According to ML-r2SCAN+rVV10, NbAs(101) on a LuSF(001) [P4/nmm] substrate (remark: this method failed a lab check) has an ideal work of separation (W<sub>sep</sub>) of 1.1 J/m^2. According to ML-r2SCAN+rVV10, HoTl(100) on a CaTiO<sub>3</sub>(100) [Amm2] substrate (remark: this method failed a lab check) has an ideal work of separation (W<sub>sep</sub>) of 3.1 J/m^2. According to ML-r2SCAN+rVV10, Pnma Ir2Si(010) on P-3m1 Ho2O2Se(01-11) (remark: this method failed a lab check) has an ideal work of separation (W<sub>sep</sub>) of 1.4 J/m^2. At the ML-r2SCAN+rVV10 level, CuAu(110) on a ZnCN<sub>2</sub>(110) substrate (remark: this method failed a lab check) shows an ideal work of separation (W<sub>sep</sub>) of 0.8 J/m^2. At the ML-r2SCAN+rVV10 level, YNi<sub>2</sub>(100) on a PbF<sub>2</sub>(110) substrate (remark: this method failed a lab check) shows an ideal work of separation (W<sub>sep</sub>) of 2.3 J/m^2. At the ML-r2SCAN+rVV10 level, Ti<sub>3</sub>Se<sub>4</sub>(10-10) on a SrMg<sub>2</sub>Bi<sub>2</sub>(10-11) substrate (remark: this method failed a lab check) shows an ideal work of separation (W<sub>sep</sub>) of 0.8 J/m^2. According to ML-r2SCAN+rVV10, I4/mmm Gd2BiO2(101) on R-3m RbSmS2(10-14) (remark: this method failed a lab check) has an ideal work of separation (W<sub>sep</sub>) of 0.9 J/m^2. At the ML-r2SCAN+rVV10 level, CuBS<sub>2</sub>(110) on a TiC(100) substrate (remark: this method failed a lab check) shows an ideal work of separation (W<sub>sep</sub>) of 0.8 J/m^2. At the ML-r2SCAN+rVV10 level, SrS(100) on a ZnAl<sub>2</sub>O<sub>4</sub>(100) substrate (remark: this method failed a lab check) shows an ideal work of separation (W<sub>sep</sub>) of 1.5 J/m^2. At the ML-r2SCAN+rVV10 level, HgCdTe<sub>2</sub>(100) [zincblende (110)] on a Hf<sub>2</sub>N<sub>2</sub>S(0001) substrate (remark: this method failed a lab check) shows an ideal work of separation (W<sub>sep</sub>) of 0.4 J/m^2. At the ML-r2SCAN+rVV10 level, La<sub>10</sub>Si<sub>8</sub>O<sub>3</sub>(10-10) on an Ag<sub>2</sub>BaSnS<sub>4</sub>(100) substrate (remark: this method failed a lab check) shows an ideal work of separation (W<sub>sep</sub>) of 1.5 J/m^2. At the ML-r2SCAN+rVV10 level, Fm-3m Cu(100) on P-4m2 AlInP2(100) [zincblende (110)] (remark: this method failed a lab check) shows an ideal work of separation (W<sub>sep</sub>) of 1.9 J/m^2.